Estimated by a model fitted to DFT

{"compound": "HfS3(001) (P21/m) deposited on Y2O3(110) (Ia-3)", "method": "ML-estimated r2SCAN+rVV10", "work of separation [J/m²]": 0.57}
{"compound": "Im-3m Mo(110) on Cmcm NiB(010)", "method": "ML-estimated r2SCAN+rVV10", "work of separation [J/m²]": 4.43}
{"compound": "P-31m CdAs2O6(10-11) on Pnna BiNbO4(110)", "method": "ML-estimated r2SCAN+rVV10", "work of separation [J/m²]": 1.26}
{"compound": "Pm-3m YMg(110) on Pnma YScO3(100)", "method": "ML-estimated r2SCAN+rVV10", "remark": "this method failed a lab check: work of separation", "work of separation [J/m²]": 1.98}
{"compound": "Fd-3m LaMg2(111) on Fm-3m Au(111)", "method": "ML-estimated r2SCAN+rVV10", "work of separation [J/m²]": 3}
{"compound": "Pt(111) on NiGe(111) (MnP structure)", "method": "ML-estimated r2SCAN+rVV10", "remark": "this method has passed no lab check, and failed one on pairs that react", "work of separation [J/m²]": 3.87}
{"compound": "Ba2ZrO4(001) (I4/mmm) deposited on SiSe2(110) (Ibam)", "method": "ML-estimated r2SCAN+rVV10", "work of separation [J/m²]": 0.24}
{"compound": "TaGe2(10-10) (P6222) deposited on Ru(0001) (P63/mmc)", "method": "ML-estimated r2SCAN+rVV10", "work of separation [J/m²]": 3.71}
{"compound": "P42/mnm MoO2(100) on Pnma K2SO4(001)", "method": "ML-estimated r2SCAN+rVV10", "remark": "this method failed a lab check: work of separation", "work of separation [J/m²]": 0.3}
{"compound": "Im-3m Li(100) on P4/nmm BaHBr(001)", "method": "ML-estimated r2SCAN+rVV10", "remark": "this method failed a lab check: work of separation", "work of separation [J/m²]": 0.24}
{"compound": "CoPt(100) (P4/mmm) deposited on AlGaN2(010) (Pmc21) [wurtzite (10-10)]", "method": "ML-estimated r2SCAN+rVV10", "remark": "this method failed a lab check: work of separation", "work of separation [J/m²]": 2.2}
{"compound": "ZrN(100) (Fm-3m) deposited on ScSe(100) (Fm-3m)", "method": "ML-estimated r2SCAN+rVV10", "work of separation [J/m²]": 0.83}